crystal	theory	remark	valence offset (film less substrate) [eV]
P-3m1 TiS2(0001) on R3m CsGeI3(11-20), fit 2	ML-r²SCAN+rVV10 with HSE06 band edges	-	-0.49
orthorhombic perovskite NaMgF3(010)/monoclinic Ta2O5(100) junction	ML-r²SCAN+rVV10 with HSE06 band edges	-	-2.14
orthorhombic BaTiO3(010)/rhombohedral Sr2NI(10-14) junction	ML-r²SCAN+rVV10 with HSE06 band edges	-	-2.75
cubic SrTiO3(110)/cubic Si(100) junction	ML-r²SCAN+rVV10 with HSE06 band edges	-	-2.83
cubic Dy2O3(110)/olivine-type BeAl2O4(100) junction	ML-r²SCAN+rVV10 with HSE06 band edges	4f levels left out	0.14
orthorhombic GeSe(100)/orthorhombic Ca2Ge(100) junction	ML-r²SCAN+rVV10 with HSE06 band edges	-	-0.86
I41/amd ThSiO4(100) on Fd-3m Si(111)	ML-r²SCAN+rVV10 with HSE06 band edges	-	-4.33
orthorhombic Al4CO4(010)/cubic GaP(100) junction	ML-r²SCAN+rVV10 with HSE06 band edges	-	-2.51
rock-salt CdO(100)/hexagonal NaO(10-10) junction	ML-r²SCAN+rVV10 with HSE06 band edges	-	-0.03
trigonal SnS2(0001)/rhombohedral RbTbS2(10-11) junction	ML-r²SCAN+rVV10 with HSE06 band edges	4f levels left out	-1.38
trigonal Ge2As2Te5(0001)/monoclinic LaVO4(010) junction, lattice match 2	ML-r²SCAN+rVV10 with HSE06 band edges	-	3.46
rhombohedral NaInSe2(11-20)/rhombohedral Al4C3(0001) junction	ML-r²SCAN+rVV10 with HSE06 band edges	-	-1.01
P-4m2 InGaAs2(001) [zincblende (100)] on R-3m CaCN2(01-12), fit 2	ML-r²SCAN+rVV10 with HSE06 band edges	-	2.07
P63/mmc WSe2(0001) on R-3m RbYS2(10-14)	ML-r²SCAN+rVV10 with HSE06 band edges	-	0.32
Fd-3m ZnGa2O4(110) on P21 HfZrO4(001) [ferroelectric hafnia (100)]	ML-r²SCAN+rVV10 with HSE06 band edges	-	0.10
cubic InP(110)/tetragonal BaCu2O2(112) junction	ML-r²SCAN+rVV10 with HSE06 band edges	-	0.49